β-Ga2O3(001)–Sc interface by ML-r2SCAN meta-GGA -> interface energy -6.6 J/m²
Si(110)–Zr5Pb3 interface, with Mo segregated at the interface by ML-r2SCAN meta-GGA -> interface energy 0.0 J/m²
GdB6 on InAlAs2(001) by ML-r2SCAN meta-GGA -> interface energy 0.6 J/m²
Ga2AsSb(001)–NbGa3 interface by ML-r2SCAN meta-GGA -> interface energy 1.1 J/m²
CdSe(000-1)–NbCrN interface by ML-r2SCAN meta-GGA -> interface energy -0.2 J/m²
AlP(001)–CaAl2 interface by ML-r2SCAN meta-GGA -> interface energy 0.4 J/m²
O-terminated diamond(100)–VNi2Ga interface by ML-r2SCAN meta-GGA -> interface energy -2.6 J/m²
BP(001)–Nb3Pb interface by ML-r2SCAN meta-GGA -> interface energy 0.9 J/m²
InP(100)–ScRu interface by ML-r2SCAN meta-GGA -> interface energy -0.9 J/m²
Ag on AlN(000-1) by ML-r2SCAN meta-GGA -> interface energy 2.2 J/m²
Cd2SeTe(110)–LaSi2 interface by ML-r2SCAN meta-GGA -> interface energy -0.7 J/m²
GaAs(100)–YB12 interface by ML-r2SCAN meta-GGA -> interface energy 1.6 J/m²